Estimates for ideal, clean interfaces

P63/mmc AlTi4N3(0001) on P63/mcm Zr5Si3(10-10)
functional: ML-r²SCAN+rVV10
work of separation W_sep: 4.39 J/m2

Cu3Al(001)/Nb3S4(11-20) junction
functional: ML-r²SCAN+rVV10
work of separation W_sep: 1.21 J/m2

Nb3Au(100)/Nb3Si(100) junction
functional: ML-r²SCAN+rVV10
work of separation W_sep: 4.8 J/m2

Fm-3m Pt(100) on I4/mcm Ta2Ni(110)
functional: ML-r²SCAN+rVV10
work of separation W_sep: 6.22 J/m2

Ag2SeO4(001)/RbO(001) junction
functional: ML-r²SCAN+rVV10
work of separation W_sep: 0.5 J/m2

Gd2BiO2(001)/AlInP2(112) [zincblende (110)] junction
functional: ML-r²SCAN+rVV10
remark: this method failed a lab check: work of separation
work of separation W_sep: 1.87 J/m2

LuMg(111)/InS(010) junction
functional: ML-r²SCAN+rVV10
remark: this method failed a lab check: work of separation
work of separation W_sep: 3.28 J/m2

YB12(110)/Nb5Te4(100) junction
functional: ML-r²SCAN+rVV10
work of separation W_sep: 1.16 J/m2